CuGa (Immm) was studied in ML-r2SCAN, where its lightness in the CIE L*a*b* color space equals 87.
Within ML-r2SCAN, Ca₂NAuSn₄ (Amm2) is found to have a lightness in the CIE L*a*b* color space of 78.
Y₂Ga₂Sn (Cmmm) was studied in ML-r2SCAN, where its lightness in the CIE L*a*b* color space equals 78.
Y₄Zn₃P (Cmmm) was studied in ML-r2SCAN+rVV10, where its lightness in the CIE L*a*b* color space equals 72.
Within ML-r2SCAN, YPt₂ZnGa₂ (P3̄m1) is found to have a lightness in the CIE L*a*b* color space of 79.
Na₂Cu₂₄AgSn₆ (Cmcm) was studied in ML-r2SCAN, where its lightness in the CIE L*a*b* color space equals 84.
Within ML-r2SCAN, AuRuRhZn (Pmmm) is found to have a lightness in the CIE L*a*b* color space of 85.
Within ML-r2SCAN, Ti₂Tc₃Fe (R3̄m) is found to have a lightness in the CIE L*a*b* color space of 84.
La₅PtGa₂ (Pbam) was studied in ML-r2SCAN, where its lightness in the CIE L*a*b* color space equals 81.
Ti₃SnN (Cmmm) was studied in ML-r2SCAN, where its lightness in the CIE L*a*b* color space equals 76.
Within ML-r2SCAN, Ru₂Cr₅Zn (P4/mmm) is found to have a lightness in the CIE L*a*b* color space of 81.
CoRhAl₂ (P6₃/mmc) was studied in ML-r2SCAN, where its lightness in the CIE L*a*b* color space equals 78.
Within ML-r2SCAN, AlNiRhAu (Pmmm) is found to have a lightness in the CIE L*a*b* color space of 82.
Within ML-r2SCAN, Pd5ZnSb (P4/mmm) is found to have a lightness in the CIE L*a*b* color space of 83.
Gd2OsB6 (Pbam) was studied in ML-r2SCAN, where its lightness in the CIE L*a*b* color space equals 73.
SrGaCu3Ni29Pt2 (R3m) was studied in ML-r2SCAN, where its lightness in the CIE L*a*b* color space equals 83.
Tb₃Ag₄Sn₄ (P2₁/m) was studied in ML-r2SCAN, where its lightness in the CIE L*a*b* color space equals 76.
Within ML-r2SCAN, ScAgCuZn (F4̄3m) is found to have a lightness in the CIE L*a*b* color space of 77.
Sc₄CuInGa₂ (Cm) was studied in ML-r2SCAN, where its lightness in the CIE L*a*b* color space equals 75.
LaSiY₂ (Cmcm) was studied in ML-r2SCAN, where its lightness in the CIE L*a*b* color space equals 76.
O2ZnTc (R3m) was studied in ML-r2SCAN, where its lightness in the CIE L*a*b* color space equals 67.
Bi₃Au₃Ga₂ (Cmcm) was studied in ML-r2SCAN, where its lightness in the CIE L*a*b* color space equals 87.
Within ML-r2SCAN, ordered Ba₀.₅Ca₀.₅Si (Amm2) is found to have a lightness in the CIE L*a*b* color space of 69.
Within ML-r2SCAN, LaMgSc₃Cu₂ (Cmmm) is found to have a lightness in the CIE L*a*b* color space of 80.